Predictions of a model fitted to DFT for materials that may not exist (not simulated directly).

[ML-r2SCAN meta-GGA] Ti3C (R-3m), (10-14) surface: E_vac − E_F = 3.78 eV
[ML-r2SCAN meta-GGA] Sc3Pa5Nb2SbPd9(210) slab (P-42m, tetragonal): E_vac − E_F = 3.56 eV